Estimates, from a fitted model

For each compound: ML-estimated enthalpy of formation [eV/atom]; ML-estimated thermal conductivity κ [W/m·K]; ML-estimated linear coefficient of thermal expansion [10⁻⁶ K⁻¹]; ML-estimated volume per atom [Å³]
Pr₃HoSb₃As, -1.37 4.69 11.1 30
Sr₂Cu₃Ge₃ (strontium copper germanide), -0.40 26.6 17.0 20
Mn₀.₉₈₂₄Te₀.₇₅S₀.₂₅, -0.64 1.73 7.8 26
LaIBr2, -2.17 0.87 25.2 34
Ba₃Mn₅Ge₉ (barium manganese germanide), -0.41 2.15 15.9 21
Yb-In compound YbIn₂, -0.50 9.9 18.2 26
Na₂Zr₆O₁₃ (sodium zirconium oxide), -3.52 2.75 9.9 12.5
GdTi₆Ge₆ (gadolinium titanium germanide), -0.74 7.4 10.7 17.0